{"formula": "MgSnAsP", "sg": "#24", "case": "C_As", "xc": "an ML model of the study of a defect (r2SCAN+rVV10, against HSE06's band edges)", "remark": "further charges may be stable", "ΔEf of the defect at midgap under optimal growth conditions for its formation [eV]": 2.79}
{"formula": "Na4Ba2S6", "sg": "P-3m1", "case": "Br on S's site, in the growth that favours it most", "xc": "ML-r2SCAN with HSE06 band edges", "remark": "further charges may be stable", "ΔHf (EF = E_VBM + Eg/2) [eV]": 0.85}
{"formula": "Ba2OTe", "sg": "#129", "case": "As_O, at the chemical potential limit most favorable to the defect", "xc": "ML-r2SCAN+rVV10 with HSE06 band edges", "remark": "further charges may be stable", "ΔHf (EF = E_VBM + Eg/2) [eV]": 2.66}
{"formula": "AgMg2InSe4", "sg": "I-42m", "case": "Sm on Ag's site, in the growth that favours it most", "xc": "ML-r2SCAN+rVV10 with HSE06 band edges", "remark": "further charges may be stable", "ΔHf (EF = E_VBM + Eg/2) [eV]": 1.95}